Values estimated by a neural network for real and hypothetical materials

ML-HSE06 run on BaCaTiF7 (P2_1/c) finished: predicted band gap = 3.46 eV
ML-HSE06 + SOC run on MgSeTe (75% Te)/HgCdTe (68.75% Hg) heterojunction (substrate: MgSe0.3125Te0.6875(110)) (remark: this method failed a lab check) finished: conduction band step from MgSe0.25Te0.75 to Hg0.6875Cd0.3125Te = -1.45 eV
ML-r2SCAN run on Ca3LaSi3Ge6Pt4 (R3m) finished: predicted band gap = 0.00 eV
ML-r2SCAN run on CSi3 on amorphous HfO2 (remark: a learned potential made the glass) finished: work of adhesion Wad for rigid separation = 2.35 J/m^2
ML-r²SCAN and PBEsol+U run on NiAl2S4 (Imma) finished: static dielectric constant κ = 11.6
ML-r2SCAN run on Mg2ZrGe3 (Pnma), (010) surface finished: work function φ = 4.04 eV
ML-r2SCAN run on GaAlP2 (P3m1) finished: average lattice thermal conductivity κL at 300 K without isotope scattering (Boltzmann transport equation, r2SCAN) = 66 W/(m K)
ML-r2SCAN run on non-crystalline Co42Fe29W23Ge6 (remark: a learned potential made the glass) finished: formation energy per atom = 0.21 eV per atom
ML-r²SCAN+rVV10 run on amorphous As58B34In8 oxide (remark: a learned potential made the glass) finished: formation energy per atom = -1.85 eV per atom
ML-r²SCAN with HSE06 band edges run on W2B on Ge(001) (remark: this method failed a lab check) finished: Ec − EF at the interface = 0.56 eV
ML-r2SCAN run on AlBO3 (P6_322) finished: static dielectric constant κ = 8.4
ML-r²SCAN with HSE06 band edges run on RbMgInF6 (Imma), native F interstitial (F_i) (remark: further charges may be stable) finished: E(0/−) - E_VBM = 2.33 eV